Estimated by a model fitted to DFT

Within ML-r2SCAN+rVV10, α-GaF3(01-12) on an orthorhombic BeSiN2(010) substrate is found to have a work of separation of 1.58 J/m².